Approximate values from a learned model for real and hypothetical materials

Compound, Symmetry, System, Theory, Remark, Result
hexagonal zirconium diboride (10-11) on top of cubic silicon(111), -, -, ML-r2SCAN+rVV10 with HSE06 band edges, this method failed a lab check, Φ_Bn 0.50 eV
Sc8Al3AgMoRu6, P321, (10-12) surface, ML-r²SCAN, -, surface energy 1.87 J m-2